Estimated by a model fitted to DFT

I4/mcm W5Si3(100) on Cmcm ScSi(010) was studied in ML-estimated r2SCAN+rVV10, where its work per unit area to separate the interface into two free surfaces equals 2.26 J m⁻².
Within ML-estimated r2SCAN+rVV10, Pm-3m LaMg(100) on P63/mmc Ti(10-11) is found to have a work per unit area to separate the interface into two free surfaces of 2.3 J m⁻².
Within ML-estimated r2SCAN+rVV10, I4/mcm Ta2Ni(110) on P63/mmc Sm(0001) is found to have a work per unit area to separate the interface into two free surfaces of 3.57 J m⁻².
Within ML-estimated r2SCAN+rVV10, trigonal CaCd2As2(0001) with a zinc-blende ZnTe(111)A overlayer is found to have a work per unit area to separate the interface into two free surfaces of 0.28 J m⁻².
tetragonal BaTe3(001) with a cubic Fe(100) overlayer was studied in ML-estimated r2SCAN+rVV10 (remark: this method failed a lab check: work of separation), where its work per unit area to separate the interface into two free surfaces equals 1.88 J m⁻².
Within ML-estimated r2SCAN+rVV10, Pm-3m PdCu3(100) on Cmcm ScSi(001) is found to have a work per unit area to separate the interface into two free surfaces of 3.11 J m⁻².
brownmillerite Ba2In2O5(100) with a cubic ScSe(100) overlayer was studied in ML-estimated r2SCAN+rVV10 (remark: this method failed a lab check: work of separation), where its work per unit area to separate the interface into two free surfaces equals 2.14 J m⁻².
Within ML-estimated r2SCAN+rVV10, monoclinic NdNbO4(22-1) with a cubic Li2Te(111) overlayer is found to have a work per unit area to separate the interface into two free surfaces of 0.72 J m⁻².
monoclinic ZnSiO3(100) with a rock-salt PaN(111) overlayer was studied in ML-estimated r2SCAN+rVV10 (remark: this method failed a lab check: work of separation), where its work per unit area to separate the interface into two free surfaces equals 2.4 J m⁻².
Within ML-estimated r2SCAN+rVV10, Ca(001) bonded to Ta-terminated ε-TaN-type TaN(0001) (remark: this method has passed no lab check, and failed one on pairs that react) is found to have a reversible work per unit area to separate the interface into two free surfaces of 2.88 J m⁻².
Within ML-estimated r2SCAN+rVV10, tetragonal TiGa3(112) with a D03 LaMg3(110) overlayer is found to have a work per unit area to separate the interface into two free surfaces of 2.06 J m⁻².
Within ML-estimated r2SCAN+rVV10, Pnma IrSi(011) on I4/mmm Bi2O2Se(112) (remark: this method failed a lab check: work of separation) is found to have a work per unit area to separate the interface into two free surfaces of 2.04 J m⁻².
cubic ErAuSn(110) with an orthorhombic Nb3B4(001) overlayer was studied in ML-estimated r2SCAN+rVV10 (remark: this method failed a lab check: work of separation), where its work per unit area to separate the interface into two free surfaces equals 3.08 J m⁻².
Within ML-estimated r2SCAN+rVV10, antifluorite Be2C(111) with a CsCl-type PrHg(111) overlayer (remark: this method failed a lab check: work of separation) is found to have a work per unit area to separate the interface into two free surfaces of 1.27 J m⁻².
Within ML-estimated r2SCAN+rVV10, cubic SrCl2(111) with a fcc Au(100) overlayer (remark: this method failed a lab check: work of separation) is found to have a work per unit area to separate the interface into two free surfaces of 0.44 J m⁻².
Within ML-estimated r2SCAN+rVV10, hexagonal AlB2(10-12) with an orthorhombic CoB(110) overlayer is found to have a work per unit area to separate the interface into two free surfaces of 4.08 J m⁻².